# Approximate values from a learned model for real and hypothetical materials (not simulated directly)

Ag3La2Sr (P4/mmm) by ML-DFT (r2SCAN) -> L* 75
Sn3P4 (R-3m) by ML-r2SCAN+rVV10 -> L* 76
MgBa2 (Immm) by ML-DFT (r2SCAN) -> L* 74
In2ZnPt2IrY3 (Amm2) by ML-DFT (r2SCAN) -> L* 72
Nb8Te7S (Cm) by ML-DFT (r2SCAN) -> L* 74
NbSi15 (R-3m) by ML-DFT (r2SCAN) -> L* 71
AgPtSc3 (Fmmm) by ML-DFT (r2SCAN) -> L* 75
Mg8Zr7Sc16Nb (C2/m) by ML-DFT (r2SCAN) -> L* 80